| Formula | Space group | Functional | Mean electron mass [m_e] |
|---|---|---|---|
| C15H14ClN5O4 | C2/c | ML-r2SCAN+rVV10 | 9 |
| Mg4TaS4 | P-1 | ML-r2SCAN | 0.8 |
| Cd2Mo3Na3O21Ta3 | Imma | ML-r2SCAN | 2.5 |
| BiLi4O6Sc | C2 | ML-r2SCAN | 0.8 |
| RbOH·3H2O | P21/c | ML-r2SCAN+rVV10 | 0.5 |
| C22H38Cl2O8P2Pt | P-1 | ML-r2SCAN+rVV10 | 12 |
| Hg7O3F2 | Pbcm | ML-r2SCAN | 0.5 |
| Br6Cu2Tc | R-3 | ML-r2SCAN+rVV10 | 2.3 |
| CO3Tb | Pnma | ML-r2SCAN+rVV10 | 2.1 |
| Cr2Cu4Ga2MoO13 | Cm | ML-r2SCAN+U | 6 |
| K5NO4W | Cmc2_1 | ML-r2SCAN | 1.2 |
| C12H16FI5O2Se | P-1 | ML-r2SCAN+rVV10 | 2.6 |
| F8RbTl2Zr | C2/c | ML-r2SCAN | 4 |
| BeGeN2 | P-42c | ML-r2SCAN | 0.4 |
| O8PbTiZr2 | P-3 | ML-r2SCAN | 1.4 |
| BaEuF5 | C2/c | ML-r2SCAN | 41 |